Surrogate-model predictions

With ML-estimated r2SCAN+rVV10, we obtain for L12 NbRh3(110) deposited on cubic GaAs(100) (remark: this method failed a lab check: work of separation) a work of interfacial separation of 4 J/m^2.
With ML-estimated r2SCAN+rVV10, we obtain for the Ce(001)/MoC(10−11) interface (remark: this method has passed no lab check, and failed one on pairs that react) a work of separation (WoS) of 3.5 J/m^2.
Calculations on tetragonal V3B2(100) deposited on hexagonal Pt2B(0001) with ML-estimated r2SCAN+rVV10 yield a work of interfacial separation of 4.7 J/m^2.
With ML-estimated r2SCAN+rVV10, we obtain for P63/mmc Os(0001) on I4/mcm CoSn2(100) a work of interfacial separation of 2.7 J/m^2.
With ML-estimated r2SCAN+rVV10, we obtain for rhombohedral NaYS2(0001) deposited on cubic Si(111) a work of interfacial separation of 0.5 J/m^2.
With ML-estimated r2SCAN+rVV10, we obtain for 3C-Ag(100) deposited on hexagonal Ti(10-10) a work of interfacial separation of 3 J/m^2.
With ML-estimated r2SCAN+rVV10, we obtain for cubic Ni3Ge(111) deposited on α-SeO2(100) (remark: this method failed a lab check: work of separation) a work of interfacial separation of 0.7 J/m^2.
With ML-estimated r2SCAN+rVV10, we obtain for the NiAl(110)/KTaO3(110) interface (remark: this method failed a lab check: a work of adhesion's change between two substrates) a work of separation (WoS) of 0.9 J/m^2.